crystal, theory, remark, result
amorphous ZnTiO3 deposited on GaN, ML-r²SCAN with hybrid band edges, a learned potential made the glass; this method failed a lab check, conduction-band offset ΔE_c (ZnTiO3 minus GaN) 0.96 eV
amorphous Y0.9Zr0.1O1.55 on monolayer MoTe2, ML-r²SCAN with hybrid band edges, a learned potential made the glass; this method failed a lab check, conduction-band offset ΔE_c (Y0.9Zr0.1O1.55 minus MoTe2) 2.79 eV
amorphous Hf0.6Y0.4O1.8 deposited on 4H-SiC, ML-r²SCAN with hybrid band edges, a learned potential made the glass; this method failed a lab check, conduction-band offset ΔE_c (Hf0.6Y0.4O1.8 minus 4H-SiC) 0.59 eV
amorphous SnO2 deposited on InGaAs2, ML-r²SCAN with hybrid band edges, a learned potential made the glass; this method failed a lab check, conduction-band offset ΔE_c (SnO2 minus InGaAs2) -0.48 eV
amorphous Sr0.8Al0.2O1.1 deposited on SiGe3, ML-r²SCAN with hybrid band edges, a learned potential made the glass; this method failed a lab check, conduction-band offset ΔE_c (Sr0.8Al0.2O1.1 minus SiGe3) 1.85 eV
amorphous Sm0.7Al0.3O0.91N0.39 deposited on InGaAs2, ML-r²SCAN with hybrid band edges, a learned potential made the glass; this method failed a lab check; 4f levels left out, conduction-band offset ΔE_c (Sm0.7Al0.3O0.91N0.39 minus InGaAs2) 2.13 eV
amorphous Zr0.9Sr0.1O1.9 on 3C-SiC, ML-r²SCAN with hybrid band edges, a learned potential made the glass; this method failed a lab check, conduction-band offset ΔE_c (Zr0.9Sr0.1O1.9 minus 3C-SiC) 2.18 eV
amorphous HfTiO4 deposited on In2AsP, ML-r²SCAN with hybrid band edges, a learned potential made the glass; this method failed a lab check, conduction-band offset ΔE_c (HfTiO4 minus In2AsP) 2.05 eV
amorphous Hf0.6Si0.4O1.71N0.19 on Si, ML-r²SCAN with hybrid band edges, a learned potential made the glass; this method failed a lab check, conduction-band offset ΔE_c (Hf0.6Si0.4O1.71N0.19 minus Si) 1.68 eV
amorphous Zr0.8Hf0.2O1.22N0.52 deposited on GaN, ML-r²SCAN with hybrid band edges, a learned potential made the glass; this method failed a lab check, conduction-band offset ΔE_c (Zr0.8Hf0.2O1.22N0.52 minus GaN) 0.67 eV
amorphous B2Ru2O7 deposited on 1L WS2, ML-r²SCAN with hybrid band edges, a learned potential made the glass; this method failed a lab check, conduction-band offset ΔE_c (B2Ru2O7 minus WS2) 0.34 eV
amorphous Pr0.6In0.4O1.5 deposited on 1L WSe2, ML-r²SCAN with hybrid band edges, a learned potential made the glass; this method failed a lab check; 4f levels left out, conduction-band offset ΔE_c (Pr0.6In0.4O1.5 minus WSe2) 1.41 eV
amorphous Y0.8Al0.2O0.76N0.76 on GaN, ML-r²SCAN with hybrid band edges, a learned potential made the glass; this method failed a lab check, conduction-band offset ΔE_c (Y0.8Al0.2O0.76N0.76 minus GaN) 0.83 eV
amorphous SrO on Si3Ge, ML-r²SCAN with hybrid band edges, a learned potential made the glass; this method failed a lab check, conduction-band offset ΔE_c (SrO minus Si3Ge) 0.94 eV
amorphous Mg0.9Hf0.1O1.1 deposited on 4H-SiC, ML-r²SCAN with hybrid band edges, a learned potential made the glass; this method failed a lab check, conduction-band offset ΔE_c (Mg0.9Hf0.1O1.1 minus 4H-SiC) -0.03 eV
amorphous Sr0.8B0.2O1.1 deposited on GaN, ML-r²SCAN with hybrid band edges, a learned potential made the glass; this method failed a lab check, conduction-band offset ΔE_c (Sr0.8B0.2O1.1 minus GaN) 1.50 eV
amorphous Ti0.8La0.2O1.9 on monolayer WSe2, ML-r²SCAN with hybrid band edges, a learned potential made the glass; this method failed a lab check, conduction-band offset ΔE_c (Ti0.8La0.2O1.9 minus WSe2) 0.30 eV
amorphous Si0.7Al0.3O1.13N0.48 deposited on Si, ML-r²SCAN with hybrid band edges, a learned potential made the glass; this method failed a lab check, conduction-band offset ΔE_c (Si0.7Al0.3O1.13N0.48 minus Si) 2.11 eV
amorphous LuNbO4 deposited on GaN, ML-r²SCAN with hybrid band edges, a learned potential made the glass; this method failed a lab check, conduction-band offset ΔE_c (LuNbO4 minus GaN) 1.07 eV
amorphous Mg0.6Al0.4O1.2 deposited on Ge, ML-r²SCAN with hybrid band edges, a learned potential made the glass; this method failed a lab check, conduction-band offset ΔE_c (Mg0.6Al0.4O1.2 minus Ge) 2.55 eV
amorphous B2Si2O7 deposited on Ge, ML-r²SCAN with hybrid band edges, a learned potential made the glass; this method failed a lab check, conduction-band offset ΔE_c (B2Si2O7 minus Ge) 4.77 eV
amorphous Si0.8Dy0.2O1.9 deposited on Si, ML-r²SCAN with hybrid band edges, a learned potential made the glass; this method failed a lab check; 4f levels left out, conduction-band offset ΔE_c (Si0.8Dy0.2O1.9 minus Si) 2.54 eV
amorphous Y0.7Si0.3O1.65 deposited on Si, ML-r²SCAN with hybrid band edges, a learned potential made the glass; this method failed a lab check, conduction-band offset ΔE_c (Y0.7Si0.3O1.65 minus Si) 2.03 eV